ML estimates for possibly hypothetical materials (not first-principles results)

compound & functional & remark & result \\
\hline
cubic TbNiSb(110) deposited on tetragonal Bi2OS2(001) & ML-r²SCAN+rVV10 with HSE06 band edges & 4f levels left out & valence band step from Bi2OS2 to TbNiSb 1.10 eV \\
cubic MgSe2(100) deposited on tetragonal Cu2HgSiTe4(110) & ML-r²SCAN+rVV10 with HSE06 band edges & - & valence band step from Cu2HgSiTe4 to MgSe2 -0.84 eV \\
orthorhombic Cu2CdGeS4(110) deposited on LiYO2(10-14) [R-3m] & ML-r²SCAN+rVV10 with HSE06 band edges & - & valence band step from LiYO2 to Cu2CdGeS4 1.46 eV \\
trigonal Ba5Ta4O15(0001) deposited on tetragonal Ba2HfS4(001) & ML-r²SCAN+rVV10 with HSE06 band edges & - & valence band step from Ba2HfS4 to Ba5Ta4O15 -1.92 eV \\